Estimates, from a fitted model

# ML-estimated energy gap [electron volts]; ML-estimated formation energy [eV atom⁻¹]; ML-estimated volume per atom [Å³]; ML-estimated bulk modulus K [GPa]
CsSnI2.8Br0.2: 1.3 -1.04 45.0 14
La2YTl2S7 (P21/c): 2.1 -1.66 26.0 44
HfS0.8O1.2: 3.8 -3.09 14.39 170
PInBr6: 3.0 -0.68 33.1 11
Cd0.69Zn0.31O: 2.6 -1.45 12.97 140
CsTaSe2O7: 4.5 -1.84 16.96 30
Ag2ZnSn0.53Si0.47Se4: 1.7 -0.43 24.8 50
NaTiAg3Se4: 1.6 -0.68 25.4 33
Nb0.12MnSb1.88O6: 1.9 -1.81 11.87 140
BaSN2: 2.9 -0.65 20.1 40
Sr2BaGe2S6Se: 2.9 -1.52 26.2 40
SrNdAgSe3: 2.1 -1.71 26.2 49
GaSe0.98O0.02: 2.1 -0.88 24.2 32
KRh2F7 (P2/m, No. 10): 2.8 -2.09 13.52 56
Sc0.5Yb0.5Sb2S4: 1.0 -0.90 23.8 41
strontium scandate (SrSc2O4): 5.5 -3.73 12.64 150
Ba0.4Sr1.6CuWO6: 2.4 -2.54 12.71 130
AuSi(PS3)2: 2.3 -0.40 21.7 25
Ca5Cu2S3SeH6O21: 3.4 -1.95 11.23 58
Ba3La3Cu5.52Na0.48O14: 1.6 -2.26 13.59 110
CsDyCdTe3: 1.8 -1.21 37.0 20
Rb2HgH4Se2O2 (Cccm, No. 66): 2.4 -0.90 19.33 17
KP5Pb2S15: 2.5 -0.48 23.7 23
IrK0.01Ag0.99OSe: 0.72 -0.41 16.14 100